compound  space group  functional  formation energy from the elements [eV per atom]
Ba2CaZnNi2F14  Cc  ML-r2SCAN+U  -3.1